Estimated by a model fitted to DFT

formula & system & functional & remark & (+1/0) donor level above the valence band [eV] \\
\hline
ceria (ceric oxide) & Y–Co complex ($\mathrm{Y_{Ce}}$–$\mathrm{Co_{i}}$) & estimated HSE06 & shallow levels aren't counted & 2.52 \\